The numbers that follow are not calculations or measurements: all are machine-learned estimates of what the specified method would give. Some random noise has been added.

Here the interfacial work of separation for the Re(0001)/MoC(10-10) (tungsten carbide structure) boundary decorated with O at a coverage of 1/3 ML (remark: this method has passed no lab check, and failed one on pairs that react) is given by ML-estimated r2SCAN+rVV10 as about 2.9 J/m².
For reference, the ML-estimated DFT-HSE06 complex binding energy (sum of the two neutral formation energies minus that of the neutral pair) for monolayer MoSe2 containing the Li adatom and substitutional Ba on the Mo site as nearest neighbours is about 2.0 eV.
Our ML-estimated DFT-r2SCAN estimate of the relaxed separation work for Ru(0001) bonded to Sr-terminated SrSnO3(010) (orthorhombic perovskite structure) with 1.1e15 atoms/cm² of Cr in between (remark: not checked against measurements) is 1.8 J/m².
The ML-estimated DFT-r2SCAN value of the segregation energy (dopant energy at the best interface site minus that inside the semiconductor) for In at a site normally held by Si sitting between the Fe3Si film and the SiGe(110) surface (remark: an idealized interface) is -1.0 eV.
